Approximate values: calculated results with some random noise added.

Turning to rhodium in palladium at 900 K, the approximate DFT (r2SCAN) GB segregation free energy amounts to about -0.2 eV.
Evaluating the charge-state transition level (+2/+1) referenced to the VBM for a pair made of a Ga monovacancy and a C dopant on a Ga site in GaN with approximate DFT (r2SCAN) gives about 0.06 eV.
The table lists the approximate hybrid DFT (HSE06) metastable charge-state transition level (−3/−4) referenced to the VBM for a pair made of a P dopant on a Si site and a B dopant on a Si site in sinoite (Si2N2O) (remark: some electrons of B_Si–P_Si(-4) may be the host's own; B_Si–P_Si(-4) may not be converged; the host may rearrange around B_Si–P_Si(-4)) as about 6.6 eV.
When B_Al or B_Ga at the Al0.25Ga0.75N/GaN(0001) interface (2.85×10¹⁴/cm²) is treated with approximate hybrid DFT (HSE06), the band offset shift (Al0.25Ga0.75N − GaN) is about -0.02 eV.
Note on Mn on Ga's site next to interstitial Li in wurtzite GaN (P63mc): charge-state transition level (+1/0) referenced to the VBM with approximate DFT (r2SCAN) is 0.19 eV.
Our approximate HSE06 + SOC estimate of the conduction band discontinuity ΔEc (positive if higher in the second layer) for the interface of GaAs1−xSbx (x = 0.375) with AlAs1−xPx (x = 0.4375), strained to GaAs (001) is about -0.24 eV.
Result for Li on Ga's site next to Mn on Ga's site in wurtzite GaN (P63mc), approximate DFT (r2SCAN) level, complex binding energy for Li_Ga′′ + Mn_Ga′ → (Li_Ga–Mn_Ga)′′′ (isolated defects minus complex): about -0.97 eV.
In the approximate DFT (r2SCAN) description of C on P's site next to P on In's site in zinc-blende InP (F-43m), the complex binding energy for C_P′ + P_In^• → (C_P–P_In)^× (isolated defects minus complex) is about 0.46 eV.
For a pair made of a Zr monovacancy and a Ge dopant on a Zr site in m-ZrO2 (remark: Ge_Zr–v_Zr(-4) may not be converged; v_Zr can rearrange into a lower defect), the complex binding energy for Fermi energy at mid-gap (isolated defects minus complex) expected from approximate hybrid DFT (HSE06) is about 0.63 eV.
For reference, the approximate HSE06 (Ansatz, unrelaxed) ΔSBH for electrons for the As-on-Ge substitutional defect in the amorphous Ti0.50(Si,Ge)0.50 overlayer on Si0.5Ge0.5 (contact sample 7, site 3, neighbouring atoms: 1 Ti and 3 Si) is about -0.23 eV.
Within approximate r2SCAN+rVV10 with HSE06 band edges, the conduction band discontinuity ΔEc (positive if higher in the film) for the R-3m YOF(0001)/P-3m1 BaMg2Bi2(0001) heterojunction comes to about 0.89 eV.
With approximate hybrid DFT (HSE06), the complex binding energy for Fermi energy at mid-gap (isolated defects minus complex) for a pair made of an O monovacancy and an Al dopant on a Hf site in ZrHfO4 (Pc, ordered arrangement of the alloy atoms) is about 0.93 eV.
The approximate r2SCAN+rVV10 with HSE06 band edges valence band discontinuity ΔEv (positive if higher in the film) for the P4_2/nmc ZrO2(001)/Fd-3m MgAl2O4(100) heterojunction is 0.76 eV.
For Na diffusing interstitially in YOF (R-3m, rhombohedral, q=+1), we find the approximate DFT (r2SCAN) ΔEm for migration in the (0 0 1) plane to be 3.24 eV.
Q: What is the approximate PBE0 complex binding energy for Si_Al′′ + Zr_Al′ → (Si_Al–Zr_Al)′′′ (isolated defects minus complex) for Si on Al's site next to Zr on Al's site in alpha-Al2O3 (R-3c) (remark: some electrons of Si_Al–Zr_Al(-3) may be the host's own; some electrons of Si_Al(-2) may be the host's own)? A: about 1.9 eV.
Entry for a pair made of a Mg monovacancy and a Na dopant on a Mg site in MgO: approximate DFT (r2SCAN) complex binding energy for Na_Mg′ + V_Mg^× → (Na_Mg–V_Mg)′ (isolated defects minus complex) = 0.04 eV.
Using approximate DFT (r2SCAN), we find that the relative energy (Ga site in bulk-like In0.5Ga0.5As vs. main interface site) for B in place of Ga or In at the interface of In0.5Ga0.5As on InP(001) (1.43×10¹⁴ per cm²) is about 0.2 eV.
This section concerns a pair made of an interstitial H atom and an O dopant on a P site in InP (remark: O_P–H_i(0) has rearranged away from the named sites), whose charge-state transition level (+2/0) referenced to the VBM in approximate hybrid DFT (HSE06) is about 1.1 eV.
